Estimates, from a fitted model

For each compound: ML-estimated enthalpy of formation from the elements [eV/at.]; ML-estimated volume per atom [Å³]; ML-estimated hardness [GPa]
Zr3P2 | -1.38 18.34 9.4
BN0.0152Sb0.9848 | 0.17 17.62 12.0
TmBr3 | -2.16 33.7 0.67
Li2H2TeS5 | -0.48 19.38 1.34
LuBr3 | -2.12 33.2 0.72
TbY3Ir6 | -0.71 18.59 7.4
B3Au2 | 0.15 11.26 8.8
Ge3Pd5 | -0.54 14.98 4.30
NaEu2SbTe4Se13 | -0.60 28.2 1.28
I4/mcm Ag5Te3 | -0.11 23.7 0.494
Lu11.23PdCd1.77 | -0.28 26.6 1.83
Na6Zn2Te3S2 | -1.04 26.5 1.06
orthorhombic Cu2Br2O (Fddd) | -0.60 19.93 1.73
TaPt8 | -0.34 15.15 2.60
Co2Te3S8 | -0.22 22.3 2.26
S2TiK4O10 | -2.24 14.91 2.23
Sc2CdCl8 | -2.12 26.1 1.16
Ba4SnO6 | -2.75 17.97 5.1
Al17Si4 | -0.03 16.58 2.88
InO | -1.59 17.51 4.64
K2HgBr4 | -1.42 34.9 0.306
BiS0.44Se0.56I | -0.38 31.1 0.75
Ga2ZnI8 | -0.65 40.1 0.93
Ca2RhBr7 | -1.59 30.0 1.01